Estimates, from a fitted model

The ML-estimated atomic volume of Li2AsC2SF3O4, for what it's worth, is 13.8 Å^3.
% SrZrGe<sub>2</sub>O<sub>7</sub>: ML-estimated mean atomic volume = 14.03 Å³